{"formula": "BeAl2Se4", "sg": "I-42m, No. 121", "case": "selenium vacancy (V_Se), in the growth environment that most promotes this defect", "xc": "ML-r2SCAN+rVV10 with HSE06 band edges", "remark": "further charges may be stable", "E_form (EF at midgap) [eV]": 2.23}
{"formula": "Y4Sc2SiS2O9", "sg": "P63/mmc, No. 194", "xc": "ML-r²SCAN", "remark": "without LO-TO splitting", "maximum zone-center phonon frequency (no LO-TO splitting) [cm⁻¹]": 953}
{"formula": "Ho2Be4Fe9Ni9", "sg": "R-3m", "case": "(10-11) surface", "xc": "ML-r²SCAN", "work function Φ [eV]": 3.95}
{"formula": "lead telluride (PbTe)", "sg": "Fm-3m, No. 225", "case": "Pb and Te on each other's sites, charge: 0", "xc": "ML-r2SCAN+rVV10", "total energy change on exchanging the positions of two nearby atoms [eV]": 3.07}
{"formula": "GaAsO4", "sg": "I41md", "case": "(100) surface", "xc": "ML-r2SCAN+rVV10", "VBM depth below vacuum [eV]": 8.09}
{"formula": "amorphous tin indium barium oxide (In/(Sn+In+Ba) = 0.17, Ba/(Sn+In+Ba) = 0.13)", "xc": "ML-r2SCAN with HSE06's shift", "remark": "a learned potential made the glass; this method failed a lab check", "predicted Tauc gap [eV]": 2.43}
{"formula": "Rb2TeCl6(111) (Fm-3m) with a Co(0001) (P63/mmc) overlayer", "xc": "ML-r2SCAN+rVV10", "remark": "this method failed a lab check", "work of separation [J/m2]": 0.66}
{"formula": "Sn(100)–polar orthorhombic hafnia-type ZrO2(110) interface", "xc": "ML-r2SCAN+rVV10 with HSE06 band edges", "ΦBn [eV]": 1.86}
{"formula": "Mn3CdBr8", "sg": "P42/mmc, No. 131", "xc": "ML-DD-r2SCANH with spin-orbit coupling", "predicted band gap [eV]": 4.67}
{"formula": "junction between SrSnO3 and BiScO3 (substrate: LaInO3(001))", "xc": "an ML model of a dielectric-dependent hybrid + SOC", "remark": "this method failed a lab check", "hole barrier from SrSnO3 into BiScO3 [eV]": -1.22}
{"formula": "HfSiS/single-layer WSSe (Se side down)", "xc": "ML-r2SCAN+rVV10 with HSE06 band edges", "remark": "this method failed a lab check", "ΦBn [eV]": 1.48}
{"formula": "Cu7Sb", "sg": "Fm-3m, No. 225", "xc": "ML-r2SCAN+rVV10", "predicted band gap [eV]": 0.00}
{"formula": "Re(0001)–LaOBr(001) interface", "xc": "ML-r2SCAN+rVV10 with HSE06 band edges", "ΦBn [eV]": 1.42}
{"formula": "amorphous SiSrAlON (29.7 at.% Si, 8.3 at.% Sr, 1.6 at.% Al, 41.1 at.% O and 19.3 at.% N)", "xc": "an ML model of a learned potential", "mass density ρm [g/cm3]": 3.06}
{"formula": "single-layer WSe2 with an amorphous Zr0.6Tb0.4O1.8 overlayer", "xc": "ML-r2SCAN with hybrid band edges", "remark": "a learned potential made the glass; this method failed a lab check; 4f levels left out", "electron barrier from WSe2 into Zr0.6Tb0.4O1.8 [eV]": 1.94}
{"formula": "BaGeF6(01-12) (R-3m) deposited on InAs(110) (F-43m)", "xc": "ML-r2SCAN+rVV10 with HSE06 band edges", "hole barrier from BaGeF6 into InAs [eV]": -5.77}